All values below are estimates from a machine-learned model of what the named method would give, not calculations or measurements. Some random noise has been added.

What does surrogate DFT-HSE06 give for the binding energy (positive if they attract) (between neutral defects) of the complex formed by strontium incorporated on the boron sublattice and tellurium incorporated on the arsenic sublattice in zinc-blende boron arsenide? about 2.13 eV.
The surrogate DFT-HSE06 data give the binding energy (positive if they attract) (between neutral defects) for the Cu–Mo complex (Cu_i–Mo_i) in 4H-silicon carbide as about 1.1 eV.
If you need the complex binding energy (neutral pair from neutral constituents, positive = bound) for Ta on Zn's site next to interstitial Fe in zinc-blende ZnS (F-43m), surrogate DFT-HSE06 gives about 2.3 eV.
Method: surrogate DFT-HSE06; property: binding energy (positive if they attract) (between neutral defects); structure: an Ag_{i}-Nb_{Si} pair in zircon-type hafnium orthosilicate; value: 0.0 eV.
We report the surrogate DFT-HSE06 association energy for neutral pair from neutral constituents (> 0 is attractive) for a pair made of silicon at the oxygen position and a niobium interstitial (Si_O–Nb_i) in monoclinic O2Zr as 2.2 eV.
Method: surrogate DFT-HSE06; property: pairing energy (> 0 is attractive) for neutral defects; structure: a gold-on-aluminum substitution adjacent to a selenium-on-nitrogen substitution (AuAl–SeN) in wurtzite AlN; value: 4.6 eV.
This section concerns a complex of Li incorporated on the Zr sublattice and a vanadium interstitial defect in monoclinic ZrO2 (No. 14), whose binding energy Eb for neutral defects (energy cost of separating the pair) in surrogate DFT-HSE06 is 7.3 eV.
Within surrogate DFT-HSE06, the binding energy (positive if they attract) (between neutral defects) for the (Cl(As) + Al(i)) complex in zinc-blende aluminum arsenide (F-43m) comes to about 0.44 eV.
The binding energy Eb (neutral defects, positive means attraction) obtained with surrogate DFT-HSE06 for F substituting for O neighboring interstitial Pt (F_{O}–Pt_{i}) in alpha-quartz SiO2 (P3221, No. 154) is 1.7 eV.
When a nearest-neighbor Sn_{Ca}–S_{F} pair in fluorite CaF2 is treated with surrogate DFT-HSE06, the E_bind for neutral defects (positive if bound) is 6.9 eV.
For the binding energy (positive if they attract) (between neutral defects) for the Cr-Sb pair (CrCu–SbCu) in cubic Cu2O (Pn-3m), the surrogate DFT-HSE06 value is 2.02 eV.
Property: E_bind (positive if bound) for neutral defects; system: a Zn interstitial complexed with a Na interstitial in rutile (titania); surrogate DFT-HSE06 value: 0.76 eV.
Modelling Ni on Al's site next to interstitial Ag in rhombohedral LaAlO3 (R-3c) with surrogate DFT-HSE06, one finds that the complex binding energy (positive means attraction) for neutral pair from neutral constituents is about 1.5 eV.
For a system consisting of F_O-Zn_i in ceria (ceric oxide) (Fm-3m), the surrogate DFT-HSE06 pair binding energy (neutral pair from neutral constituents, > 0 is attractive) is 0.8 eV.
If you need the association energy (energy released on pairing) for neutral pair from neutral constituents for a defect pair of a Ca vacancy defect and an As-on-F substitution in fluorite CaF2, surrogate DFT-HSE06 gives 7.1 eV.
For the pair binding energy for neutral defects (energy released on pairing) for an Au interstitial next to interstitial Zn in zinc monoxide, the surrogate DFT-HSE06 value is 1.1 eV.
